BaNa16Sr3Sb8 [C2/m] by ML-r2SCAN+rVV10 -> conduction-band effective mass 0.30 m_e
Fe4GeSi [P-6m2, #187], (10-11) surface by ML-r2SCAN -> work function Φ 4.35 eV
amorphous Nb17.9Zr6.1Ti5.2Ge1.2O69.7 by ML-r2SCAN+rVV10 (remark: a learned potential made the glass) -> density 4.52 g/cm³
Dy3HoFe6B16Ir18 [Imm2] by ML-r2SCAN (remark: 4f levels left out) -> estimated band gap 0.00 eV
AlCrCo [Amm2] by ML-r2SCAN -> formation energy -0.11 eV per atom
BaTi5O11 [Pnma], Ba and Ti on each other's sites, charge: 0 by ML-r2SCAN -> energy required to interchange two atoms on nearby lattice sites 4.98 eV
Li6Cu9(PO4)8 [P-1, #2] by ML-r2SCAN+U -> effective mass (holes) 10.3 m_e
Cs-Ag-Zn-Al compound CsAgZn12Al2 [Fm-3m, #225] by ML-r2SCAN+rVV10 -> rigidity modulus 31.1 GPa
Ca4In2Ga2Sb2Se13 [Cmc21, #36] by ML-r2SCAN+rVV10 -> conduction-band effective mass 0.41 m_e
Ti4ScBN2 [P63/mmc, #194], (10-10) surface by ML-r2SCAN -> specific surface energy 1.92 J/m²
film of Ag2ZnSnS4 (110) [I-42m] on TiC (100) [Fm-3m] by ML-r2SCAN+rVV10 (remark: this method failed a lab check) -> W_sep 0.99 J/m²
amorphous aluminum-antimony-tellurium-sulfur (30 at.% Al, 6 at.% Sb, 22 at.% Te and 42 at.% S) by ML-r2SCAN with HSE06's shift (remark: a learned potential made the glass; this method failed a lab check) -> estimated optical band gap (Tauc) 1.41 eV
Fm-3m Cu(110) on Fm-3m Tl2PtCl6(110) by ML-r2SCAN+rVV10 with HSE06 band edges (remark: this method failed a lab check) -> Schottky barrier to the conduction band 0.31 eV
AlxGa1−xP (x = 0.3125)–AlAs heterointerface on a (110) GaAs substrate by ML-HSE06+SOC (remark: this method failed a lab check) -> barrier height for holes going from Al0.3125Ga0.6875P to AlAs 0.05 eV
Li-V-Fe compound Li4VFe8 [I-42m, #121] by ML-r2SCAN -> incompressibility 75 GPa
crystalline Mo3Zn on a SiO2 substrate by ML-r2SCAN (remark: a learned potential made the glass) -> work of separation W_sep without relaxation 1.31 J/m²
Ccce AuSn4(001) on P21/m V2O5(001) by ML-r2SCAN+rVV10 with HSE06 band edges (remark: this method failed a lab check) -> Schottky barrier to the conduction band 0.32 eV
Pd3Te2 (110) [Cmcm]/NaYS2 (10-14) [R-3m] interface, fit 2 by ML-r2SCAN+rVV10 with HSE06 band edges (remark: this method failed a lab check) -> Schottky barrier to the conduction band 1.35 eV
CdBi4P4S [P-1, #2] by ML-HSE06 with spin-orbit coupling where it matters, over all directions -> conduction-band effective mass 0.238 m_e
Sr13Ta16O48 [Fm-3m], neutral O vacancy, O-rich by ML-r2SCAN -> energy of formation 6.67 eV
Nd-Fe-Sc compound Nd3Fe4Sc4 [Immm, #71], (121) surface by ML-r2SCAN -> specific surface energy 1.11 J/m²
YPt3 (100) [Pm-3m]/BP (110) [F-43m] interface by ML-r2SCAN+rVV10 with HSE06 band edges (remark: this method failed a lab check) -> Schottky barrier to the conduction band 1.33 eV
Ru (0001)/orthorhombic perovskite-type LaScO3 (100) interface by ML-r2SCAN+rVV10 with HSE06 band edges -> Schottky barrier to the conduction band 2.36 eV
Sc on CdS(000-1) by ML-r2SCAN -> interfacial energy per unit area (γ_int) -3.73 J/m²
Ba2GaSbS5 [Pnma, #62] by ML-r2SCAN and r2SCAN+rVV10 -> ε_∞ 5.51
U-Fe-Sn compound UFe5Sn [P4/mmm, #123], (110) surface by ML-r2SCAN -> specific surface energy 1.44 J/m²
ZnTe–AlAs1−xPx (x = 0.25) heterointerface on a (001) AlAs0.625P0.375 substrate by ML-HSE06+SOC (remark: this method failed a lab check) -> barrier height for electrons going from ZnTe to AlAs0.75P0.25 -0.48 eV
rhodium titanium antimonide RhTi2Sb6 [R-3m, #166], neutral vacancy on the Ti sublattice, under titanium-rich conditions by ML-r2SCAN -> energy of formation 2.20 eV
As2P3Si [Fmmm, #69] by ML-r2SCAN -> ω_p 4.06 eV
Sr3Cu12RhSn16O48 [P1, #1] by ML-HSE06 -> estimated band gap 2.19 eV
CdP2F12 [P-1, #2] by ML-r2SCAN+U+rVV10 and HSE06 -> total (electronic + ionic) dielectric constant 4.32
Mg3Sc4Al24Zn8Ru9 [P2, #3] by ML-r2SCAN -> ω_p 2.13 eV